Table 1. Selected properties of Ba0.92Ni4Ge6.55Sb5.45. ML-estimated modulus of rigidity: 65 GPa